Machine-learning estimates, not calculations

- orthorhombic perovskite SrNbO$_{3}$(010) on zinc-blende BN(100): estimated r2SCAN+rVV10 (remark: this method failed a lab check: work of separation) interfacial work of separation 2.4 J/m2
- Fm-3m TbTe(100) on I4/m Ta4N5(001): estimated r2SCAN+rVV10 interfacial work of separation 1.3 J/m2
- cubic LaMg(100) on D03 LaMg$_{3}$(100): estimated r2SCAN+rVV10 interfacial work of separation 1.5 J/m2
- ζ-Fe2N-type W$_{2}$C(101) on hexagonal GaS(0001): estimated r2SCAN+rVV10 (remark: this method failed a lab check: work of separation) interfacial work of separation 1.2 J/m2
- cubic Ca(100) on cubic Nb$_{3}$Sn(111): estimated r2SCAN+rVV10 interfacial work of separation 2 J/m2
- orthorhombic Y$_{3}$Ge$_{4}$(001) on monoclinic SrGa$_{4}$O$_{7}$(001): estimated r2SCAN+rVV10 (remark: this method failed a lab check: work of separation) interfacial work of separation 1.6 J/m2
- cubic BaZrO$_{3}$(100) on tetragonal MnF$_{2}$(110): estimated r2SCAN+rVV10 interfacial work of separation 1 J/m2
- tetragonal TiSb$_{2}$(101) on trigonal Ag$_{2}$F(10$\bar{1}$0): estimated r2SCAN+rVV10 interfacial work of separation 1.7 J/m2